CaAgZn2F8 (I-4m2)
functional: ML-r2SCAN
vibrational Helmholtz energy A_vib at 298 K: 2 meV/atom

Rb3SbTeS3 (R3c)
functional: ML-r2SCAN+rVV10
vibrational Helmholtz energy A_vib at 298 K: -54 meV/atom

TiGeO3 (P4mm)
functional: ML-r2SCAN
vibrational Helmholtz energy A_vib at 298 K: 33 meV/atom

Sn4Au (Cmcm)
functional: ML-r2SCAN
vibrational Helmholtz energy A_vib at 298 K: -80 meV/atom

SePS (Pnna)
functional: ML-r2SCAN+rVV10
vibrational Helmholtz energy A_vib at 298 K: -10 meV/atom

ZnDy2B8O16 (P21/c)
functional: ML-r2SCAN
vibrational Helmholtz energy A_vib at 298 K: 99 meV/atom

Y2SeSF2 (P21/m)
functional: ML-r2SCAN
vibrational Helmholtz energy A_vib at 298 K: -5 meV/atom

ThRb2Cl6 (Cccm)
functional: ML-r2SCAN+rVV10
vibrational Helmholtz energy A_vib at 298 K: -53 meV/atom

Mg9Cu3Ir2PtO18 (Cc)
functional: ML-r2SCAN
vibrational Helmholtz energy A_vib at 298 K: 47 meV/atom

EuHI (P4/nmm)
functional: ML-r2SCAN
vibrational Helmholtz energy A_vib at 298 K: -2 meV/atom

Mo2MgCs4Br12 (I4/mcm)
functional: ML-r2SCAN+U+rVV10
vibrational Helmholtz energy A_vib at 298 K: -66 meV/atom

CsTlBr3 (R3)
functional: ML-r2SCAN+rVV10
vibrational Helmholtz energy A_vib at 298 K: -97 meV/atom